## TlAgGe (P-6m2)
ML-r2SCAN meta-GGA results
imaginary permittivity ε″ at 633 nm: 27.0

## Sr8In21Ag6Sn3 (Cmmm)
ML-r2SCAN meta-GGA results
imaginary permittivity ε″ at 633 nm: 23.8

## Ba2CoMg3Sb4 (P-4m2)
ML-r2SCAN meta-GGA results
imaginary permittivity ε″ at 633 nm: 7.9

## Ba8Sn4Mo2Au5 (I-42d)
ML-r2SCAN meta-GGA results
imaginary permittivity ε″ at 633 nm: 14.3

## Sc2AlN (P63/mmc)
ML-r2SCAN meta-GGA results
imaginary permittivity ε″ at 633 nm: 11.6

## CoAlZnGa (F-43m)
ML-r2SCAN meta-GGA results
imaginary permittivity ε″ at 633 nm: 25.2

## In2WIr5Rh2 (P4/mbm)
ML-r2SCAN meta-GGA results
imaginary permittivity ε″ at 633 nm: 33.7

## SnNi4Au12 (Im-3)
ML-r2SCAN meta-GGA results
imaginary permittivity ε″ at 633 nm: 18.6

## SrIn5Al2 (P4/m)
ML-r2SCAN meta-GGA results
imaginary permittivity ε″ at 633 nm: 28.1

## LaCu8Al4 (I4/mmm)
ML-r2SCAN meta-GGA results
imaginary permittivity ε″ at 633 nm: 16.7

## La3Rh7Zn2 (R-3m)
ML-r2SCAN meta-GGA results
imaginary permittivity ε″ at 633 nm: 26.1

## SeIrO4 (Cmmm)
ML-r²SCAN+U results
imaginary permittivity ε″ at 633 nm: 2.6

## ScSiNiBC2 (Amm2)
ML-r2SCAN meta-GGA results
imaginary permittivity ε″ at 633 nm: 14.1

## Mo2Cu9Ga3 (P-3m1)
ML-r2SCAN meta-GGA results
imaginary permittivity ε″ at 633 nm: 19.5

## K2Ba3Ag18 (R-3m)
ML-r²SCAN+rVV10 results
imaginary permittivity ε″ at 633 nm: 8.4

## Tl5Pb3Cl12 (P-62m)
ML-r²SCAN+rVV10 results
imaginary permittivity ε″ at 633 nm: 0.1

## Ca2NiPt3Sb4 (P-4m2)
ML-r2SCAN meta-GGA results
imaginary permittivity ε″ at 633 nm: 10.1

## Ag12ZnSn3 (P4/mmm)
ML-r2SCAN meta-GGA results
imaginary permittivity ε″ at 633 nm: 7.6

## CaMn4Sn6 (I-42m)
ML-r2SCAN meta-GGA results
imaginary permittivity ε″ at 633 nm: 22.5

## TiCu4Ga3 (P4/mmm)
ML-r2SCAN meta-GGA results
imaginary permittivity ε″ at 633 nm: 24.2

## Ba2Ga3Al (Fmmm)
ML-r2SCAN meta-GGA results
imaginary permittivity ε″ at 633 nm: 7.9

## CaZnGaAg5 (P2)
ML-r2SCAN meta-GGA results
imaginary permittivity ε″ at 633 nm: 13.2

## BaAu2MgSb (P21/m)
ML-r²SCAN+rVV10 results
imaginary permittivity ε″ at 633 nm: 16.4

## BiRh2Te3 (P21)
ML-r2SCAN meta-GGA results
imaginary permittivity ε″ at 633 nm: 23.7

## WRu4Ga3 (R-3m)
ML-r2SCAN meta-GGA results
imaginary permittivity ε″ at 633 nm: 25.1

## TiGe7PdRh7 (R3m)
ML-r2SCAN meta-GGA results
imaginary permittivity ε″ at 633 nm: 20.9

## LaAlSb2 (C2221)
ML-r²SCAN+rVV10 results
imaginary permittivity ε″ at 633 nm: 15.1

## La4IrSn3 (Pmm2)
ML-r2SCAN meta-GGA results
imaginary permittivity ε″ at 633 nm: 15.8

## Cu12GeAl3 (P4/mmm)
ML-r2SCAN meta-GGA results
imaginary permittivity ε″ at 633 nm: 6.1

## DyCu2Ga2 (P4/nmm)
ML-r2SCAN meta-GGA results
imaginary permittivity ε″ at 633 nm: 10.8

## HfTiPbC (C2/m)
ML-r2SCAN meta-GGA results
imaginary permittivity ε″ at 633 nm: 17.9

## La5Cu4P4O4Br2 (I4/mmm)
ML-r2SCAN meta-GGA results
imaginary permittivity ε″ at 633 nm: 5.3